Estimates for ideal, clean interfaces

* Fm-3m TbAs(100) on P-3m1 MgAl2C2(0001): ML-predicted r²SCAN+rVV10 (remark: this method failed a lab check: work of separation) work of separation 1.02 J/m2
* film of Cd(0001) on Sc₂O₂S(0001): ML-predicted r²SCAN+rVV10 (remark: this method failed a lab check: work of separation) work of separation 0.44 J/m2
* film of VP(101̄0) on BaMoO₃(100): ML-predicted r²SCAN+rVV10 work of separation 1.64 J/m2
* film of SnO(001) on K₂S(111): ML-predicted r²SCAN+rVV10 work of separation 0.19 J/m2
* Pm-3m MgAu(100) on P6/mmm YGa2(10-11): ML-predicted r²SCAN+rVV10 work of separation 2.16 J/m2
* film of LaPd₃(100) on hexagonal Co(0001): ML-predicted r²SCAN+rVV10 work of separation 3.06 J/m2
* Ni(001) on CaCO3(10−14) (calcite structure): ML-predicted r²SCAN+rVV10 (remark: this method failed a lab check: a work of adhesion's change between two substrates) work of separation 0.93 J/m2
* film of TlInS₂(0001) on Y₃TaO₇(110): ML-predicted r²SCAN+rVV10 work of separation 0.38 J/m2
* film of NdSF(001) on AlAs(110): ML-predicted r²SCAN+rVV10 work of separation 0.81 J/m2
* P-3m1 Cs2PtC2(10-10) on P-3m1 La2O2S(01-11): ML-predicted r²SCAN+rVV10 work of separation 0.24 J/m2
* film of Li₂S(110) on CaSe(100): ML-predicted r²SCAN+rVV10 work of separation 0.37 J/m2
* film of BiOI(001) on t-HfO₂(001): ML-predicted r²SCAN+rVV10 work of separation 0.2 J/m2